Learned estimates of DFT results for materials that may not exist:

When C7H7NO6Zn (space group C2/c) is calculated with ML-r2SCAN+rVV10, the predicted band gap is 3.35 eV.